Estimates for ideal, clean interfaces

{"compound": "I-4 Ni3P(100) on P21/c XeF3(11-1)", "method": "ML-predicted r2SCAN+rVV10", "remark": "this method failed a lab check: work of separation", "W_sep [J/m^2]": 3.1}
{"compound": "F-43m ScPdSb(100) on Fd-3m Ge(100)", "method": "ML-predicted r2SCAN+rVV10", "W_sep [J/m^2]": 1.6}
{"compound": "cubic PtSn₂(110)/tetragonal Ta₂Ni(211) interface", "method": "ML-predicted r2SCAN+rVV10", "W_sep [J/m^2]": 3}
{"compound": "P21212 Pd7Se4(110) on Fm-3m Ni(100)", "method": "ML-predicted r2SCAN+rVV10", "W_sep [J/m^2]": 3.1}